A neutral vacancy on the S sublattice (V_{S}) in ZrSn2S4 [Pbam, no. 55] (in the sulfur-rich limit) was studied in ML-r2SCAN+rVV10, where its E_form equals 2.50 eV.
AgCrHfS4 [P2/m, no. 10] was studied in ML-DFT-r2SCAN, where its r2SCAN high-frequency relative permittivity equals 9.0.
Sm2Mg2SeS4 [Fd-3m, no. 227] was studied in ML-r2SCAN+rVV10 (remark: without LO-TO splitting), where its highest optical phonon frequency at Γ equals 348 cm-1.
Within ML-DFT-HSE06, amorphous As56Y27Al17 oxide (remark: a learned potential made the glass) is found to have a predicted E_g including tail states of 4.85 eV.
the AlxGa1−xAs (x = 0.8125)/InxGa1−xP (x = 0.625) heterojunction, pseudomorphic on AlP(001) was studied in ML-HSE06 + spin-orbit coupling (remark: this method failed a lab check), where its valence-band edge of Al0.8125Ga0.1875As above that of In0.625Ga0.375P equals -0.02 eV.
the BaZrxTi1−xO3 (x = 0.75)/KNbO3 heterojunction, pseudomorphic on PbHfO3(001) was studied in an ML model of a dielectric-dependent hybrid + spin-orbit coupling (remark: this method failed a lab check), where its conduction-band edge of KNbO3 above that of BaZr0.75Ti0.25O3 equals -1.19 eV.
Within ML-r2SCAN+U, the (110) face of ZnMn3Al8O16 [P-4m2, no. 115] is found to have an E_surf of 1.63 J/m2.
Within ML-DFT-r2SCAN, CaCuSF [P4/nmm, no. 129] is found to have a modulus of rigidity of 41.6 GPa.
The (001) face of BaCr3O8 [P21/m, no. 11] was studied in ML-DFT-r2SCAN, where its E_surf equals 0.48 J/m2.
Y3Al5S12 [Ia-3d, no. 230] was studied in ML-DFT-r2SCAN, where its predicted E_g equals 2.51 eV.
Ag2CsCdF8 [Pmmm, no. 47] was studied in ML-DFT-r2SCAN, where its formation energy per atom equals -1.88 eV/atom.
the Ge1−xSnx (x = 0.125)/AlAs1−xSbx (x = 0.125) heterojunction, pseudomorphic on GaAs(001) was studied in ML-HSE06 + spin-orbit coupling (remark: this method failed a lab check), where its conduction-band edge of AlAs0.875Sb0.125 above that of Ge0.875Sn0.125 equals 0.04 eV.